Crystal	Symmetry	Functional	Predicted VBM–CBM gap [eV]
FeGaAl36ScN39	P-1, no. 2	ML-HSE06	3.36
HgC10N2H8Cl2	Cmmm, no. 65	ML-HSE06	2.99
HgGa2O4	I-4	ML-HSE06+D3	2.65
ZnNa2SiO4	I-42m, no. 121	ML-HSE06	4.81
PtSbSi	P21/c, no. 14	ML-HSE06	0.39
OsCdP2S6	P21, no. 4	ML-HSE06	2.38
CeCsAs2S7	P21/c, no. 14	ML-HSE06	2.99
In5Si2	Cmcm	ML-HSE06	0.00
RuMnSr2O6	P21/c, no. 14	ML-HSE06	0.80
Cs4TiF7	C2/m	ML-HSE06	3.23
Ge7SiO16	P42/n, no. 86	ML-evGW0	5.49
La2O2Se	P63/mmc, no. 194	ML-HSE06	3.18
HfBe3SiON4	Imm2, no. 44	ML-HSE06	3.18
CaCuIrO5	P-1	ML-HSE06	1.12
VZnRhHf	F-43m, no. 216	ML-HSE06	0.00
CdH2Se2O8	P21/c, no. 14	ML-HSE06	5.00
Zr2HgI4	C2/m, no. 12	ML-HSE06	0.59
AgGdBaSeS2	Cmcm, no. 63	ML-G0W0 with spin-orbit coupling	2.74
Pt2CoTi	I4/mmm, no. 139	ML-HSE06	0.00
Cs11Na8Cu9F48	I-42m	ML-HSE06	1.93
CsSe3S3	P1	ML-HSE06	2.04
RbInAsO4F	Pna21, no. 33	ML-HSEsol	4.73
SnGe6Te14Pb7	P21/m, no. 11	ML-HSE06	0.74
BeGeS2Cl2	I41/a, no. 88	ML-HSE06	4.04
Mn2La2O7	Fd-3m, no. 227	ML-HSE06	2.15
Hf8O3N2	C2/m, no. 12	ML-HSE06	0.00
Fr5GeAs3	Pnma	ML-HSE06	1.01
Zn12HgBe3Te16	I-4m2, no. 119	ML-HSEsol	2.18
FeBiLaBaO6	Cm, no. 8	ML-HSE06	0.06
Al2CuSbO6	Pnnm, no. 58	ML-HSE06	2.09
Nb-1212 (NbCu2GdSr2O8)	I4/mcm, no. 140	ML-HSE06	2.58
Ca2InAsN4	P21	ML-HSE06	2.75